Estimates for ideal, clean interfaces

ZrRh₃(100) on a CoSi(100) substrate / ML-estimated r2SCAN+rVV10 / separation work 4.28 J m-2
Ru(0001) on a NdGa₂(0001) substrate / ML-estimated r2SCAN+rVV10 / separation work 3.96 J m-2